| crystal | method | remark | result |
|---|---|---|---|
| rhombohedral RbLaO2(10-14) on chalcopyrite AgInTe2(001) | ML-r2SCAN+rVV10 with HSE06 band edges | - | valence band discontinuity ΔE_v (positive if higher in RbLaO2) -0.93 eV |
| cubic Li2Te(110) on kesterite-type Cu2ZnSnS4(001), lattice match 2 | ML-r2SCAN+rVV10 with HSE06 band edges | - | valence band discontinuity ΔE_v (positive if higher in Li2Te) -0.17 eV |
| orthorhombic MgGeN2(010) on orthorhombic Rh2O3(100) | ML-r2SCAN+rVV10 with HSE06 band edges | - | valence band discontinuity ΔE_v (positive if higher in MgGeN2) -0.63 eV |
| tetragonal PdS(001) on tetragonal Ca4As2O(001) | ML-r2SCAN+rVV10 with HSE06 band edges | - | valence band discontinuity ΔE_v (positive if higher in PdS) -0.51 eV |
| tetragonal Pb2ZrTiO6(100) [perovskite (110)] on rhombohedral Ag3AsSe3(11-20) | ML-r2SCAN+rVV10 with HSE06 band edges | - | valence band discontinuity ΔE_v (positive if higher in Pb2ZrTiO6) -1.82 eV |
| orthorhombic Rh2O3(100) on monoclinic MnPS3(001) | ML-r2SCAN+rVV10 with HSE06 band edges | - | valence band discontinuity ΔE_v (positive if higher in Rh2O3) 1.05 eV |
| sulvanite-type Cu3VSe4(100) on cubic KMgF3(100) | ML-r2SCAN+rVV10 with HSE06 band edges | - | valence band discontinuity ΔE_v (positive if higher in Cu3VSe4) 4.15 eV |
| Fm-3m NaI(100) on C2/m Ga2O3(100) | ML-r2SCAN+rVV10 with HSE06 band edges | - | valence band discontinuity ΔE_v (positive if higher in NaI) 1.97 eV |
| Pbam Bi2Al4O9(100) on Pnma NdScO3(101), fit 2 | ML-r2SCAN+rVV10 with HSE06 band edges | 4f levels left out | valence band discontinuity ΔE_v (positive if higher in Bi2Al4O9) 0.14 eV |
| cubic ZnSe(110) on tetragonal RuIn3(101) | ML-r2SCAN+rVV10 with HSE06 band edges | - | valence band discontinuity ΔE_v (positive if higher in ZnSe) -1.17 eV |
| Pn-3m SiC2N4(110) on Imma Zn2SnO4(010) [spinel (110)], fit 2 | ML-r2SCAN+rVV10 with HSE06 band edges | - | valence band discontinuity ΔE_v (positive if higher in SiC2N4) -0.03 eV |
| hexagonal Si3N4(11-20) on zircon-type ZrSiO4(110) | ML-r2SCAN+rVV10 with HSE06 band edges | - | valence band discontinuity ΔE_v (positive if higher in Si3N4) 2.15 eV |
| Fddd Sc2Te3(001) on I41/amd YVO4(100) | ML-r2SCAN+rVV10 with HSE06 band edges | - | valence band discontinuity ΔE_v (positive if higher in Sc2Te3) 4.23 eV |
| R-3m RbDyS2(10-14) on P3221 SiO2(10-10) | ML-r2SCAN+rVV10 with HSE06 band edges | 4f levels left out | valence band discontinuity ΔE_v (positive if higher in RbDyS2) 2.97 eV |
| cubic BaO(100) on rhombohedral KBrO3(11-20) | ML-r2SCAN+rVV10 with HSE06 band edges | - | valence band discontinuity ΔE_v (positive if higher in BaO) 2.71 eV |
| P213 FeSi(110) on Pnma LaGaO3(100) | ML-r2SCAN+rVV10 with HSE06 band edges | - | valence band discontinuity ΔE_v (positive if higher in FeSi) 3.15 eV |
| cubic Na2Se(111) on orthorhombic Sr2Sn(100) | ML-r2SCAN+rVV10 with HSE06 band edges | - | valence band discontinuity ΔE_v (positive if higher in Na2Se) -2.82 eV |
| trigonal CaCd2P2(0001) on hexagonal CaIn2P2(0001), lattice match 2 | ML-r2SCAN+rVV10 with HSE06 band edges | - | valence band discontinuity ΔE_v (positive if higher in CaCd2P2) -0.48 eV |
| P-3m1 SnS2(0001) on Fm-3m NaH(100) | ML-r2SCAN+rVV10 with HSE06 band edges | - | valence band discontinuity ΔE_v (positive if higher in SnS2) -1.47 eV |
| trigonal Te(10-10) on cubic SnTe(100) | ML-r2SCAN+rVV10 with HSE06 band edges | - | valence band discontinuity ΔE_v (positive if higher in Te) -0.49 eV |
| monoclinic LaNbO4(22-1) on zinc-blende ScP(111)B | ML-r2SCAN+rVV10 with HSE06 band edges | - | valence band discontinuity ΔE_v (positive if higher in LaNbO4) -2.93 eV |
| chalcopyrite CuAlTe2(110) on rhombohedral TlSbTe2(10-14) | ML-r2SCAN+rVV10 with HSE06 band edges | - | valence band discontinuity ΔE_v (positive if higher in CuAlTe2) -0.27 eV |
| wurtzite-stannite Cu2HgSiSe4(110) on hexagonal BN(0001) | ML-r2SCAN+rVV10 with HSE06 band edges | - | valence band discontinuity ΔE_v (positive if higher in Cu2HgSiSe4) 1.51 eV |
| tetragonal BaTiO3(110) on t-ZrO2(100), lattice match 2 | ML-r2SCAN+rVV10 with HSE06 band edges | - | valence band discontinuity ΔE_v (positive if higher in BaTiO3) 0.13 eV |